Properties predicted by machine learning for known or invented materials

ML-DFT-r2SCAN run on La2CuPdO6 (P2_1/c) finished: pressure coefficient of the band gap dE_g/dP = -6 meV/GPa
ML-r²SCAN+U+rVV10 run on SrMoSiO5 (C2/m) finished: pressure coefficient of the band gap dE_g/dP = -7 meV/GPa
ML-DFT-r2SCAN run on InZr2SiN5 (Pnma) finished: pressure coefficient of the band gap dE_g/dP = 3 meV/GPa
ML-r²SCAN+rVV10 run on SnGeSe3 (C2/m) finished: pressure coefficient of the band gap dE_g/dP = -70 meV/GPa
ML-r²SCAN+rVV10 run on Ca2SiO2F4 (C2/m) finished: pressure coefficient of the band gap dE_g/dP = 65 meV/GPa
ML-r²SCAN+U run on CaMoRuO6 (C2/c) finished: pressure coefficient of the band gap dE_g/dP = -7 meV/GPa
ML-r²SCAN+rVV10 run on SrTl2GeHgSe3 (P1) finished: pressure coefficient of the band gap dE_g/dP = -167 meV/GPa
ML-DFT-r2SCAN run on Na2BaSnS4 (R3c) finished: pressure coefficient of the band gap dE_g/dP = 43 meV/GPa
ML-r²SCAN+U run on LiNiVO4 (P4_322) finished: pressure coefficient of the band gap dE_g/dP = -10 meV/GPa
ML-DFT-r2SCAN run on LaTiAsClF11 (Cc) finished: pressure coefficient of the band gap dE_g/dP = 23 meV/GPa
ML-DFT-r2SCAN run on SrMg5Sb4 (P-3m1) finished: pressure coefficient of the band gap dE_g/dP = -22 meV/GPa
ML-DFT-r2SCAN run on MgGa2ZrN4 (Pc) finished: pressure coefficient of the band gap dE_g/dP = 34 meV/GPa
ML-r²SCAN+rVV10 run on Ca4SI6 (Cc) finished: pressure coefficient of the band gap dE_g/dP = -84 meV/GPa
ML-DFT-r2SCAN run on Ba2Lu2Se5 (Cmc21) finished: pressure coefficient of the band gap dE_g/dP = -75 meV/GPa
ML-DFT-r2SCAN run on Pr2SnGePt31S37 (I4) (remark: 4f levels left out) finished: pressure coefficient of the band gap dE_g/dP = 12 meV/GPa
ML-DFT-r2SCAN run on NaBa4Sb3O12 (Im-3m) finished: pressure coefficient of the band gap dE_g/dP = 58 meV/GPa